* Tl4NaPu3O12 [Im-3m]: ML-DFT (r2SCAN) hole effective mass mh* 1.82 mₑ
* Rh2Ge3Se3 [R-3]: ML-DFT (r2SCAN) hole effective mass mh* 0.180 mₑ
* orthorhombic MoTl2O2F4 [Ama2, #40]: ML-DFT (r2SCAN) hole effective mass mh* 2.29 mₑ
* monoclinic HfSeS [C2/m, #12]: ML-r2SCAN+rVV10 hole effective mass mh* 0.54 mₑ
* tetragonal MnMg4O5 [I4/m, #87]: ML-r2SCAN+rVV10 hole effective mass mh* 5.4 mₑ
* monoclinic SnHfMg2N4 [P2/m, #10]: ML-DFT (r2SCAN) hole effective mass mh* 0.93 mₑ
* triclinic MoHf7O16 [P1, #1]: ML-DFT (r2SCAN) hole effective mass mh* 11.4 mₑ
* monoclinic TaNa5O5 [C2/c, #15]: ML-DFT (r2SCAN) hole effective mass mh* 11.2 mₑ
* tetragonal Hg2SrF8 [I422, #97]: ML-DFT (r2SCAN) hole effective mass mh* 10.1 mₑ
* triclinic AlHg3CuO5 [P-1, #2]: ML-DFT (r2SCAN) hole effective mass mh* 2.09 mₑ
* tetragonal ordered Hg0.75Zn0.25S [I-42m, #121]: ML-DFT (r2SCAN) hole effective mass mh* 0.76 mₑ
* tetragonal Pd2ScF11 [I4/mcm, #140]: ML-DFT (r2SCAN) hole effective mass mh* 5.5 mₑ
* lopezite (Cr2K2O7): ML-DFT (r2SCAN) hole effective mass mh* 20.2 mₑ
* SnSiO3 [R-3]: ML-DFT (r2SCAN) hole effective mass mh* 0.58 mₑ
* tetragonal Pd3SrBa2F12 [P42/mmc, #131]: ML-r2SCAN+rVV10 hole effective mass mh* 7.0 mₑ
* Co3CrV2(PO4)6 [P1]: ML-r2SCAN+U hole effective mass mh* 14.7 mₑ
* monoclinic Sn3Ga4MnO10 [C2, #5]: ML-r2SCAN+rVV10 hole effective mass mh* 4.7 mₑ
* LaPTiO5 [C2/c]: ML-r2SCAN+U hole effective mass mh* 4.2 mₑ
* tetragonal ZrBa4P4 [P42/nmc, #137]: ML-r2SCAN+rVV10 hole effective mass mh* 1.05 mₑ
* triclinic EuAg4Ge3P4H12I8Br4 [P1, #1], carriers: holes: ML-HSE06 with spin-orbit coupling where it matters, averaged at 300 K, over all directions average hole effective mass (HSE06) 8.5 mₑ
* trigonal BeKSbBr6 [P3, #143]: ML-r2SCAN+rVV10 hole effective mass mh* 6.1 mₑ
* rhombohedral Y4Sc8Si4PdSe28 [R-3m, #166]: ML-DFT (r2SCAN) hole effective mass mh* 1.51 mₑ
* tetragonal WNaKF6 [P-42m, #111]: ML-r2SCAN+U hole effective mass mh* 22.4 mₑ
* Mg3Zr2VO6 [P-1]: ML-DFT (r2SCAN) hole effective mass mh* 3.01 mₑ
* Pu2AmTl6Cd9O27 [C2/c]: ML-DFT (r2SCAN) hole effective mass mh* 6.3 mₑ
* tetragonal Fe3Ga4La3O15 [I-42m, #121]: ML-r2SCAN+U hole effective mass mh* 5.3 mₑ
* triclinic AgGeF6 [P-1, #2]: ML-DFT (r2SCAN) hole effective mass mh* 12.5 mₑ
* cubic Cs10K3BiSb7Au11 [F-43m, #216]: ML-r2SCAN+rVV10 hole effective mass mh* 2.19 mₑ
* monoclinic CaGe2O5 [C2/c, #15]: ML-DFT (r2SCAN) hole effective mass mh* 3.4 mₑ
* Li2Y(BH4)S2 [Pmmn]: ML-DFT (r2SCAN) hole effective mass mh* 0.91 mₑ
* orthorhombic Cr2YLuO8 [F222, #22]: ML-r2SCAN+U hole effective mass mh* 5.4 mₑ
* rhombohedral Pb5Bi6Co4Se8S12 [R-3m, #166]: ML-r2SCAN+rVV10 hole effective mass mh* 0.92 mₑ